Machine-learned estimates follow: all values approximate what the named method would give, and none is a calculation or measurement. Some random noise has been added.

Note that the ML-HSE06 binding energy (energy released when two neutral defects form a neutral pair) for substitutional Sb on the Ge site and one S atom in place of a host Ge atom in adjacent positions in the SiGe, ordered as zinc blende (the real alloy is random) lattice is about 0.5 eV.
Estimated binding energy (separated minus paired, all defects neutral) for an interstitial Ru atom directly beside Cl substituting for Ge in Ge (Fd-3m) (ML-HSE06): about 2.1 eV.
Within ML-HSE06, the pair binding energy (neutral charge states, negative if unbound) for the Pd_i defect immediately neighbouring Y on the Si sublattice in silicon comes to 2.29 eV.
The predicted neutral binding energy (referenced to the two isolated neutral defects, positive if pairing is favoured) for the Ta_i defect paired with Mn substituting for Ge at nearest-neighbour distance in germanium, using ML-HSE06, is 2.84 eV.
The ML-HSE06 data give the full dissociation energy (cost of separating the cluster into a vacancy and individual dopants, all neutral) for a single S2BeV defect in silicon as 7.2 eV.
According to ML-HSE06, the neutral-state binding energy for one Ag atom in an interstitial position and the Au-on-Si substitution on neighbouring sites in SiGe, ordered as zinc blende (the real alloy is random) equals about 1.6 eV.
At the ML-HSE06 level, the association energy (energy released on pairing, with all species neutral) for the Cu-on-Si substitution directly beside vanadium at an interstitial site in silicon is 2.4 eV.
With ML-HSE06, the binding energy (separated minus paired, all defects neutral) for Ta on a host lattice site next to the Fe-on-Ge substitution in germanium is about 2.3 eV.
Using ML-HSE06, we find that the total binding energy (neutral cluster relative to all its separate neutral parts, positive if bound) for a single C4V defect in Ge is 1.0 eV.
